Estimated by a model fitted to DFT

| formula | symmetry | case | method | remark | (1+/0) level relative to the valence band maximum [eV] |
|---|---|---|---|---|---|
| HfSiO4 | I41/amd | B on Si's site next to Cd on Si's site | ML-predicted HSE06 | shallow levels aren't counted | 0.74 |
| aluminium nitride | - | Se dopant on a N site complexed with a Ti dopant on an Al site | ML-HSE06 | shallow levels aren't counted | 4.02 |